A fitted model's guesses for materials that may not exist (not simulated directly)

When PtCs4H6 (space group Im-3m) (at 300 K) is calculated with ML-DFT (r2SCAN), the lattice contribution to thermal conductivity in the isotopically pure limit is 1.02 W/mK.

When cubic Si(100) covered by tetragonal Cu2CdSiTe4(110) is calculated with ML-r²SCAN+rVV10 with HSE06 band edges, the valence-band offset (Cu2CdSiTe4 minus Si) is -0.07 eV.

When Np2Eu2O7 (space group Fd-3m) is calculated with ML-hybrid DFT (HSE06), the estimated band gap E_g is 0.03 eV.

When R-3m PdCoO2(0001) on P63mc AlN(10-10) is calculated with ML-r²SCAN+rVV10 with HSE06 band edges (remark: this method failed a lab check), the electron injection barrier is 3.35 eV.

When hexagonal BN(0001) covered by α-CdP2(100) is calculated with ML-r²SCAN+rVV10 with HSE06 band edges, the valence-band offset (CdP2 minus BN) is 2.14 eV.

When Sb on Se's site in Rb2Se2 (space group P-62m) is calculated with ML-r²SCAN+rVV10 with HSE06 band edges (remark: further charges may be stable), the trap level E_t − E_v (0/+) is 0.73 eV.

We ran ML-r²SCAN+rVV10 on tetragonal TiGa3(112) on top of cubic Si(100), coincidence cell 2 (remark: this method failed a lab check) and found that its ideal work of separation (W_sep) is 2.16 J/m².

When a vanadium antisite on the calcium site in V2Ca4O9 (space group P21) is calculated with ML-r²SCAN with HSE06 band edges (remark: further charges may be stable), the trap level E_t − E_v (0/+) is 3.28 eV.

When YSe3 in bilayer form is calculated with ML-r²SCAN+rVV10 (remark: this method failed a lab check), the work of adhesion (W_ad) is 0.372 J/m².

When a NbIr/ZnO(000-1) Schottky contact is calculated with ML-r²SCAN with HSE06 band edges (remark: this method failed a lab check), the electron injection barrier is 0.05 eV.

We ran ML-r²SCAN+U on Al2CoLa3O9 (space group P-1) and found that its estimated band gap E_g is 2.29 eV.

We ran ML-r²SCAN+U on double perovskite NbGaCa2O6 (at 300 K) and found that its lattice contribution to thermal conductivity in the isotopically pure limit is 5.6 W/mK.

When the Nb2C(01−12) (anti-CdI2 type)/Al3Sc(111) interface is calculated with ML-r²SCAN+rVV10 (remark: this method failed a lab check), the separation work is 3.12 J/m².

We ran ML-r²SCAN+rVV10 with HSE06 band edges on P-1 CaGe2O5(100) on Fd-3m Ge(111) and found that its valence-band offset (CaGe2O5 minus Ge) is -3.79 eV.

We ran ML-r²SCAN+rVV10 with HSE06 band edges on P63mc ZnO(11-20) on P21/c LaTaO4(100) and found that its valence-band offset (ZnO minus LaTaO4) is 0.92 eV.

When interstitial germanium in Mg4Ge7Te10Se (space group C2/c) is calculated with ML-hybrid DFT (HSE06) (remark: further charges may be stable), the trap level E_t − E_v (-/0) is 0.81 eV.

When amorphous Si20.7Ta10Sr7.7O37N24.7 is calculated with ML-DFT (r2SCAN) (remark: a learned potential made the glass), the ΔE_f is -2.21 eV/atom.

We ran ML-r²SCAN, quasi-harmonic to first order on erbium aluminate (space group R-3c) and found that its r²SCAN orientation-averaged coefficient of linear thermal expansion at 300 K is 7.7 ppm/°C.

When Bi2Cu (space group P21/c) is calculated with ML-r²SCAN+rVV10, the elastic shear modulus is 16.5 GPa.

We ran ML-r²SCAN+rVV10 on YLi3Sb2 (space group P-3m1) and found that its bulk modulus K is 47.8 GPa.

When ordered Mg0.125Zn0.875Se (space group F-43m) is calculated with ML-DFT (r2SCAN), the static ε_r is 9.1.

When the NaCl(001) (rock salt type)/Na(110) interface is calculated with ML-r²SCAN+rVV10 with HSE06 band edges, the electron injection barrier is 1.28 eV.

We ran ML-r²SCAN+rVV10 on MgAs2 (space group P41212) and found that its elastic shear modulus is 18.9 GPa.

When a (210) slab of MgMnVB2O6 (space group Pnn2) is calculated with ML-RPBE, the DFT-RPBE adsorption energy E_ads of O is -0.43 eV.

We ran ML-DFT (r2SCAN) on a (111) slab of BiAu3Sr2 (space group Fmmm) and found that its surface energy per unit area is 0.56 J/m².

We ran ML-DFT (r2SCAN) on an Ir2P/InAs(001) Schottky contact and found that its interface energy is 0.93 J/m².

We ran ML-r²SCAN+rVV10 with HSE06 band edges on monoclinic Ga2O3(100) covered by hexagonal MoTe2(0001) and found that its valence-band offset (MoTe2 minus Ga2O3) is 2.80 eV.

We ran ML-r²SCAN+rVV10 with HSE06 band edges on the Sb(01-12)/1L ZrSe2 junction (remark: this method failed a lab check) and found that its electron injection barrier is 0.23 eV.

When the NiSi2(110) (fluorite type)/Bi(0001) interface is calculated with ML-r²SCAN+rVV10 (remark: this method failed a lab check), the separation work is 0.74 J/m².

When amorphous germanium-antimony-selenium-sulfur (29 at.% Ge, 18 at.% Sb, 43 at.% Se and 10 at.% S) is calculated with ML-r²SCAN+D3 (remark: a learned potential made the glass), the ΔE_f is -0.13 eV/atom.

When a boron vacancy defect in Sr21B6N20 (space group Pm) is calculated with ML-hybrid DFT (HSE06) (remark: further charges may be stable), the trap level E_t − E_v (0/+) is 0.92 eV.

When amorphous cobalt-titanium-boron (63 at.% Co, 10 at.% Ti and 27 at.% B) is calculated with ML-DFT (r2SCAN) (remark: a learned potential made the glass; the modulus is about 15% above a fully relaxed glass's), the Young modulus is 198 GPa.